# ML estimates for possibly hypothetical materials

When Zn3PdSe4 (P-43m) is calculated with ML-r2SCAN, the net moment is 0.000 μB per atom.